Approximate values: calculated results with some random noise added.

The table lists the approximate PBE0 (+1/0) charge transition level above the VBM for the vacancy-silicon pair (VB–SiB) in c-boron nitride as 1.31 eV.
For reference, the approximate DFT-HSE06 binding energy of the complex (neutral defects, positive = bound) for the hydrogen-boron pair (H_i–B_Ga) in zinc-blende gallium monoarsenide (F-43m) is about 1.14 eV.
For arsenic hopping between interstitial positions in bulk 2H-tungsten(IV) selenide (P63/mmc, q=0, unpaired electrons: 1), the migration barrier in the (0 0 1) plane expected from approximate DFT-HSE06 is about 0.76 eV.
The value we adopt for the approximate DFT-r2SCAN (-3/-4) charge transition level above the VBM of a vacancy of Zn next to a vacancy of Zn in wurtzite ZnO (P63mc) (remark: v_Zn–v_Zn(-4) may not be converged) is 1.72 eV.
Based on approximate HSE06 + SOC, the band offset CBM(second layer) − CBM(first layer) for the Si1−xGex (x = 0.28125)–Si heterointerface, pseudomorphic on Si(001) is estimated at about -0.1 eV.
